Estimates from a network trained on simulations (not first-principles results).

1. Al (110)–monolayer α-In2Se3 (tetrahedral In down) interface: ML-r2SCAN+rVV10 with HSE06 band edges (remark: this method failed a lab check) Schottky barrier height for electrons 0.15 eV
2. GaP0.6875Sb0.3125/In0.3125Al0.25Ga0.4375As0.75Sb0.25 on GaAs(110): ML-HSE06 + SOC (remark: this method failed a lab check) barrier height for electrons going from GaP0.6875Sb0.3125 to In0.3125Al0.25Ga0.4375As0.75Sb0.25 -0.30 eV